Crystal; Functional; Remark; Electron injection barrier [eV]
Nb5Si3 on 4H-SiC(0001); ML-r2SCAN with HSE06 band edges; this method failed a lab check; 1.27
interface between ZrNi3 and 6H-SiC(000-1); ML-r2SCAN with HSE06 band edges; this method failed a lab check; 1.13
interface between Ta2Ni and Ge(111); ML-r2SCAN with HSE06 band edges; this method failed a lab check; 0.59
interface between Ni3Sn4 and AlGaN2(10-10); ML-r2SCAN with HSE06 band edges; this method failed a lab check; 2.05
ScPd2Ga on InAs(001); ML-r2SCAN with HSE06 band edges; this method failed a lab check; -0.56
interface between NbAu2 and Ga2AsP(001); ML-r2SCAN with HSE06 band edges; this method failed a lab check; 1.09
interface between YCu5 and GaAs(001); ML-r2SCAN with HSE06 band edges; this method failed a lab check; 0.36
interface between Cr3Si and β-Ga2O3(100); ML-r2SCAN with HSE06 band edges; this method failed a lab check; 0.34
Hf2Si on 4H-SiC(000-1); ML-r2SCAN with HSE06 band edges; this method failed a lab check; 1.05
ScGe on GaN(0001); ML-r2SCAN with HSE06 band edges; this method failed a lab check; 0.81
interface between CuSe2 and InGaP2(001); ML-r2SCAN with HSE06 band edges; this method failed a lab check; 0.94
ScRh on CdSe(000-1); ML-r2SCAN with HSE06 band edges; this method failed a lab check; 0.02
Ti2Cu3 on ZnO(000-1); ML-r2SCAN with HSE06 band edges; this method failed a lab check; 0.11
interface between V3Ir and H-terminated diamond(111); ML-r2SCAN with HSE06 band edges; this method failed a lab check; 4.41
interface between W2B and 3C-SiC(110); ML-r2SCAN with HSE06 band edges; this method failed a lab check; 0.53
interface between Ti2AlC and Ge(001); ML-r2SCAN with HSE06 band edges; this method failed a lab check; 0.43